Neural-network predictions for known or invented materials

Calculations on MgZn₂Ga₁₀Ag₈Rh in P1 with ML-r2SCAN yield a Drude plasma energy ħΩ_p of 5.00 eV.
Calculations on the (001) Sc₂P₃N₇ surface in P4̄2₁m with ML-r2SCAN yield an ionisation energy of 5.38 eV.
Calculations on Ti₂SiGe₂C₄N₁₂ in Pnnm with ML-r2SCAN yield an estimated band-gap energy of 1.15 eV.
With ML-r2SCAN+rVV10, we obtain for PaNCl₆ in P1̄ a m_e* of 26.6 mₑ.
With ML-r2SCAN, we obtain for CaSi2Sb in Pmm2 an estimated band-gap energy of 0.00 eV.
With ML-r2SCAN+U, we obtain for ErCuO₂ in P1̄ an E_f of -2.69 eV per atom.
Calculations on the (10-12) surface of Fe2In3 in P-3m1 with ML-r2SCAN+rVV10 yield an electron work function of 4.29 eV.
Calculations on a N atom occupying an O lattice site (NO) in spinel Mg₂GeO₄ with ML-r2SCAN with HSE06 band edges (remark: further charges may be stable) yield a (0/-1) CTL above the VBM of 3.19 eV.